Surrogate-model predictions (not calculations).

When interstitial O in Fr5NbO5 in C2/m is calculated with ML-r²SCAN with HSE06 band edges (remark: further charges may be stable), the (0/+) donor level above the valence band is 0.5 eV.